ML estimates for known or invented materials

Sc2Ge2B2Se5 (R-3m), N on Se's site, in the growth that favours it most / ML-r²SCAN+rVV10 with HSE06 band edges (remark: further charges may be stable) / defect formation energy with E_F halfway between the VBM and CBM: 2.05 eV
Ba2InGaO5 (P63/mmc, No. 194), migration of the oxygen vacancy, ion charge: -2, path: the easiest / ML-HSE06 on a learned potential's paths / migration energy: 0.53 eV
InxGa1−xAs (x = 0.8125)/Si1−xGex (x = 0.15625), coherently strained to (001)-oriented Si0.25Ge0.75 / ML-HSE06 + SOC (remark: this method failed a lab check) / ΔE_v (In0.8125Ga0.1875As relative to Si0.84375Ge0.15625): 0.37 eV
LaSi (P63/mmc, No. 194) / ML-r²SCAN+rVV10 / ΔE_f: -0.77 eV atom⁻¹
Zr3Ti16V3Ni12Rh2 (Pm, No. 6) / ML-DFT (LDA) / ΔE_f: -0.39 eV atom⁻¹
GaSb/AlAs1−xSbx (x = 0.5625), coherently strained to (001)-oriented InP / ML-HSE06 + SOC (remark: this method failed a lab check) / ΔE_v (GaSb relative to AlAs0.4375Sb0.5625): 0.87 eV
Fe4O5 (I4/m), (130) surface / ML-DFT-r2SCAN / workfunction: 4.20 eV
CaTh(BS3)2 (Pmc21, No. 26) / ML-DFT-HSE06 / predicted band gap: 3.18 eV
Fd-3m YIr2(100) on P6/mmm VB2(10-11) / ML-r²SCAN+rVV10 (remark: this method failed a lab check) / work of separation: 3.53 J m⁻²
MnB3 (P-6m2, No. 187), (11-20) slab / ML-DFT-r2SCAN / surface formation energy: 2.94 J m⁻²
KSc2GeAs (P21/c, No. 14), (100) slab / ML-r²SCAN+rVV10 / ionization potential: 2.52 eV
CuNiMn2Se4 (I-42m, No. 121), (101) slab / ML-DFT-r2SCAN / surface formation energy: 0.51 J m⁻²
Cu2F (P-3m1, No. 164) / ML-DFT-r2SCAN / electrical resistivity at 300 K: 16.8 uOhm cm
a-Te89Ga6Sb3Ge2 / an ML model of a learned potential / density ρ: 5.75 g/cm3
ScCuGe (I4/mmm, No. 139) / ML-PBEsol + SOC / electrical resistivity at 300 K: 25.9 uOhm cm
cubic Na (110)/monoclinic La2Si2O7 (001) interface / ML-r²SCAN+rVV10 with HSE06 band edges (remark: this method failed a lab check) / n-type barrier height: 1.79 eV
Cu2HgGeTe4 (I-4, No. 82) / ML-DFT-r2SCAN / electronic contribution to the dielectric constant from r2SCAN: 18.3
FeSb3O6 (P63/mmc, No. 194), migration of the oxygen vacancy, path: the easiest / ML-r²SCAN on a learned potential's paths / migration energy: 0.72 eV
BiOF (P4/nmm, No. 129), oxygen-on-fluorine antisite defect (O_F) / ML-r²SCAN+rVV10 with HSE06 band edges (remark: further charges may be stable) / acceptor ionization energy (0/-): 0.82 eV
ScPO4 (I41/amd, No. 141), oxygen vacancy (V_O), under the most favorable growth conditions for the defect / ML-r²SCAN with HSE06 band edges (remark: further charges may be stable) / defect formation energy with E_F halfway between the VBM and CBM: 1.40 eV
Ag3Cd on amorphous Al2O3 / ML-DFT-r2SCAN (remark: a learned potential made the glass) / work per unit area to separate the interface without relaxation: 0.60 J m⁻²
Al3SiCN3 (P21/c, No. 14) / ML-DFT-r2SCAN / electronic contribution to the dielectric constant from r2SCAN: 4.71
KLuGeO3 (Cmcm, No. 63) / ML-r²SCAN+U / effective mass of a hole (m*_h): 1.05 mₑ
Rb2AgTaS4 (Fddd, No. 70), at T = 300 K / ML-r²SCAN+rVV10 / lattice contribution to thermal conductivity in the isotopically pure limit: 0.48 W/m·K